Machine-learning estimates, not calculations

Calculations on Ag on Hf's site next to C on O's site in HfO2 in Pca21 with surrogate HSE06 (remark: shallow levels aren't counted) yield a location of ε(-1/-2) above the valence band edge of 3.78 eV.